Surrogate-model predictions

hexagonal BaAgP (10-12) with a W (110) (Pm-3n) overlayer by ML-estimated r²SCAN+rVV10 (remark: this method failed a lab check: work of separation) -> work of separation W_sep 2.4 J/m^2
orthorhombic TiB (001) with a cubic LaZn (100) overlayer by ML-estimated r²SCAN+rVV10 -> work of separation W_sep 3.1 J/m^2
cubic Li (100) with a hexagonal ThNi2 (10-11) overlayer by ML-estimated r²SCAN+rVV10 -> work of separation W_sep 1.48 J/m^2
Cmcm LaRh(010) on Im-3m W(110) by ML-estimated r²SCAN+rVV10 -> work of separation W_sep 2.85 J/m^2
cubic Pt (110) with a cubic CoSi2 (111) overlayer by ML-estimated r²SCAN+rVV10 -> work of separation W_sep 4.26 J/m^2
rhombohedral MoB2 (10-11) with a cubic CoAl (110) overlayer by ML-estimated r²SCAN+rVV10 -> work of separation W_sep 4.59 J/m^2
orthorhombic CoGe2 (110) with a tetragonal FePt (001) overlayer by ML-estimated r²SCAN+rVV10 -> work of separation W_sep 4.12 J/m^2
cubic AcH2 (110) with a monoclinic Ni3Sn4 (001) overlayer by ML-estimated r²SCAN+rVV10 -> work of separation W_sep 1.56 J/m^2
cubic Ac (100) with a hexagonal Re (10-10) overlayer by ML-estimated r²SCAN+rVV10 -> work of separation W_sep 3.01 J/m^2
Ni (001) on rock salt-type VN (110) by ML-estimated r²SCAN+rVV10 (remark: this method has passed no lab check, and failed one on pairs that react) -> work of separation W_sep 4.34 J/m^2
Pm-3m YZn(110) on R32 Ni3Se2(01-12) by ML-estimated r²SCAN+rVV10 -> work of separation W_sep 2.18 J/m^2
Pm-3m Sc3InN(100) on I41md NbAs(001) by ML-estimated r²SCAN+rVV10 -> work of separation W_sep 2.98 J/m^2
monoclinic Ba2TiO4 (10-1) with a cubic ZrW2 (110) overlayer by ML-estimated r²SCAN+rVV10 (remark: this method failed a lab check: work of separation) -> work of separation W_sep 1.87 J/m^2
Pt (111) on CrB-type YSi (010) by ML-estimated r²SCAN+rVV10 (remark: this method has passed no lab check, and failed one on pairs that react) -> work of separation W_sep 3.87 J/m^2
Cmcm Pd3Te2(110) on I4/mmm TaNi2(110) by ML-estimated r²SCAN+rVV10 -> work of separation W_sep 3.13 J/m^2
rhombohedral Mo3Te4 (01-12) with a cubic FeRh (110) overlayer by ML-estimated r²SCAN+rVV10 -> work of separation W_sep 1.21 J/m^2